A fitted model's guesses for real and hypothetical materials (not calculations):

1. a-Zn0.53Sn0.29Te0.18O1.47: ML-r²SCAN+rVV10 (remark: a learned potential made the glass) Young's modulus E 92 GPa
2. amorphous Sb42In34Te24: ML-r²SCAN+rVV10 (remark: a learned potential made the glass) Young's modulus E 34.2 GPa
3. a-As28Sb6Se66: ML-r²SCAN+rVV10 (remark: a learned potential made the glass) Young's modulus E 14.9 GPa
4. amorphous Zr70Si23Ni7: ML-r2SCAN (remark: a learned potential made the glass; the modulus is about 15% above a fully relaxed glass's) Young's modulus E 106 GPa
5. a-Ti0.38La0.37Al0.15Si0.1O1.74: ML-r²SCAN+rVV10 (remark: a learned potential made the glass) Young's modulus E 96 GPa
6. amorphous Fe70P17Si8Y5 alloy: ML-r2SCAN (remark: a learned potential made the glass; the modulus is about 15% above a fully relaxed glass's) Young's modulus E 140 GPa
7. amorphous Al91Hf9 alloy: ML-r2SCAN (remark: a learned potential made the glass; the modulus is about 15% above a fully relaxed glass's) Young's modulus E 96 GPa
8. amorphous B36Ni55Sr9 alloy: ML-r2SCAN (remark: a learned potential made the glass; the modulus is about 15% above a fully relaxed glass's) Young's modulus E 118 GPa
9. a-Si0.68Mg0.24B0.08O1.72: ML-r²SCAN+rVV10 (remark: a learned potential made the glass) Young's modulus E 71 GPa
10. a-B–C–N–H (33 at.% B, 8 at.% C, 56 at.% N and 3 at.% H, 2.951 g/cm3): ML-r²SCAN+rVV10 (remark: a learned potential made the glass) Young's modulus E 426 GPa
11. a-Si0.56Sr0.25Ba0.19O1.56: ML-r²SCAN+rVV10 (remark: a learned potential made the glass) Young's modulus E 58 GPa
12. amorphous Sn27Mg27Ga24Zn22 oxide: ML-r²SCAN+rVV10 (remark: a learned potential made the glass) Young's modulus E 119 GPa
13. amorphous In31Se37Si32: ML-r²SCAN+rVV10 (remark: a learned potential made the glass) Young's modulus E 41.0 GPa
14. amorphous Ge21Te72S7: ML-r²SCAN+rVV10 (remark: a learned potential made the glass) Young's modulus E 19.4 GPa
15. amorphous B15Ni85 alloy: ML-r2SCAN (remark: a learned potential made the glass; the modulus is about 15% above a fully relaxed glass's) Young's modulus E 128 GPa
16. a-Ge17Sb48Se35: ML-r²SCAN+rVV10 (remark: a learned potential made the glass) Young's modulus E 27.9 GPa
17. a-Al0.5Si0.27La0.23O1.635: ML-r²SCAN+rVV10 (remark: a learned potential made the glass) Young's modulus E 95 GPa
18. amorphous Al56Si44 oxynitride with 25% N: ML-r²SCAN+rVV10 (remark: a learned potential made the glass) Young's modulus E 149 GPa
19. amorphous C91Te9: ML-r2SCAN (remark: a learned potential made the glass; the modulus is about 15% above a fully relaxed glass's) Young's modulus E 168 GPa
20. a-Ag18Ge50Te32: ML-r²SCAN+rVV10 (remark: a learned potential made the glass) Young's modulus E 44.9 GPa
21. a-Al0.93La0.07O1.5: ML-r²SCAN+rVV10 (remark: a learned potential made the glass) Young's modulus E 146 GPa
22. a-Si0.44Ti0.2B0.19Sr0.17O1.735: ML-r²SCAN+rVV10 (remark: a learned potential made the glass) Young's modulus E 60 GPa
23. a-C39Ca38H23 (2.169 g/cm3): ML-r²SCAN+rVV10 (remark: a learned potential made the glass) Young's modulus E 64 GPa
24. a-B68C6N26 (2.279 g/cm3): ML-r²SCAN+rVV10 (remark: a learned potential made the glass) Young's modulus E 263 GPa